Estimated by a model fitted to DFT

When an orthorhombic PtF4(010)/α-B6O(0001) stack is calculated with ML-predicted r²SCAN+rVV10, the work of separation is 5.4 J/m².

We ran ML-predicted r²SCAN+rVV10 on a γ-Ni(100)/cubic Rb2SnCl6(100) stack (remark: this method failed a lab check: work of separation) and found that its work of separation is 0.4 J/m².

When a cubic NbO(100)/tetragonal NbTe4(100) stack is calculated with ML-predicted r²SCAN+rVV10, the work of separation is 2.21 J/m².

When a cubic PtP2(110)/orthorhombic LaRhO3(100) stack is calculated with ML-predicted r²SCAN+rVV10, the work of separation is 2.5 J/m².